compound & symmetry & case & method & remark & result \\
\hline
a-Ge–As–Te (16 at.% Ge, 54 at.% As and 30 at.% Te) & - & - & ML-r2SCAN with HSE06's shift & a learned potential made the glass; this method failed a lab check & predicted Eg (Tauc) 0.7 eV \\
orthorhombic Cr₂RhNi & #25 & - & ML-DFT (r2SCAN) & - & shear modulus G 89 GPa \\
hexagonal indium antimonide & #186 & In-site Mg, in the growth that favours it most & ML-r2SCAN+rVV10 with HSE06 band edges & further charges may be stable & defect formation energy at mid-gap 0.3 eV \\
Pt & Fm-3m & dilute W solute & ML-DFT (r2SCAN) & - & heat of solution ΔH_sol from the pure element -1.9 eV \\
hexagonal CaPd₅ & #191 & (213̄1) slab & ML-DFT (r2SCAN) & - & E_vac − EF 4.4 eV \\
monoclinic BaTl₄O₇ & #15 & - & ML-DFT (r2SCAN) & without LO-TO splitting & highest-frequency Γ mode without LO–TO splitting 611 cm⁻¹ \\
YZrRe2Rh2 & C2/m & (101) surface & ML-DFT (r2SCAN) & - & E_vac − EF 3.8 eV \\
amorphous Be0.8Y0.2O1.1 on monolayer MoSe2 & - & - & ML-r2SCAN with hybrid band edges & a learned potential made the glass; this method failed a lab check & conduction band discontinuity (Be₀.₈Y₀.₂O₁.₁ relative to MoSe₂) 3.2 eV \\
monoclinic PaGeF & #12 & - & ML-rev-vdW-DF2 & - & enthalpy of formation -1.9 eV atom⁻¹ \\
tetragonal Y₅Ge₂Bi & #140 & - & ML-r2SCAN+D4 & - & shear modulus G 39 GPa \\
triclinic SrMg₂CrN₄ & #2 & - & ML-DFT (r2SCAN) & - & bulk modulus K 105 GPa \\
a-Ta–Si–Te (21 at.% Ta, 49 at.% Si and 30 at.% Te) & - & - & ML-DFT (r2SCAN) & a learned potential made the glass & static k value 16 \\
Ca2HfO4 & P42/ncm & - & ML-DFT (r2SCAN) & without LO-TO splitting & highest-frequency Γ mode without LO–TO splitting 760 cm⁻¹ \\
Ca2ZrSnGe2O10 & P-1 & Y on Ca's site, in the growth that favours it most & ML-r2SCAN with HSE06 band edges & further charges may be stable & defect formation energy at mid-gap -0.5 eV \\
MoReSi2 & P-6m2 & - & ML-DFT (r2SCAN) & - & predicted energy gap 0.0 eV \\
cubic LaRh₂(110)/orthorhombic AlInN₂(100) [wurtzite (11-20)] Schottky contact & - & - & ML-r2SCAN+rVV10 with HSE06 band edges & this method failed a lab check & Ec − EF at the interface 0.8 eV \\